Rough figures, taken from calculations and perturbed at random

{"formula": "beta-SiC", "case": "pair made of a B substitutional on C and an Al substitutional on Si", "xc": "approximate HSE06", "E_c − ε(0/-) [eV]": 1.24}
{"formula": "molybdenite (MoS2)", "sg": "P63/mmc", "case": "pair made of a Mo vacancy and a Cl substitutional on S", "xc": "approximate HSE06", "binding energy E_b (> 0 is attractive) for Cl_S^0 + V_Mo^2- -> (Cl_S–V_Mo)^2- [eV]": 1.72}